Estimates, from a fitted model

# ML-estimated volume per atom [Å³ per atom]; ML-estimated hardness [gigapascals]; ML-estimated bulk modulus [GPa]; ML-estimated Young's modulus [GPa]; ML-estimated melting point [K]
HfGa2Ag2Rh8Se18: 20, 3.78, 98, 78, 1341
Co2TeI2O3 (Pccn, no. 56): 21, 2.98, 34.1, 46.1, 1075
Tl4Be3P3FO12: 14.5, 3.44, 47.6, 64, 1136
La5Ga2Br9 (lanthanum gallium bromide): 33, 1.79, 29.2, 36.8, 1146
Co16As7Ru6: 12.4, 6.2, 204, 198, 1340
BaHo2Si3Sn2O14: 13.4, 7.4, 125, 148, 1937
Sr2Y2Fe4O11 (strontium yttrium iron oxide): 12.2, 7.9, 143, 188, 1814
Tm3AlMoO9 (thulium aluminum molybdenum oxide): 11.7, 10.0, 159, 196, 1885
Ba3Bi0.9Y0.1Cl3O3: 25, 1.90, 38.3, 47.6, 1394
Ta3CuS2 (tantalum copper sulfide): 16.7, 5.1, 151, 173, 1779
K2ZnAgHf5S5N5: 17.6, 6.3, 101, 120, 1715
BaWAsO6F: 14.3, 4.31, 61, 86, 1294
TbCu4Pt: 14.8, 5.8, 135, 135, 1465
Mn5Cl8 (manganese chloride): 23, 1.16, 23.9, 30.9, 963
DyCuTe2O8: 12.9, 6.8, 101, 133, 1409
BaHfGe3O9: 15.1, 6.6, 100, 117, 1845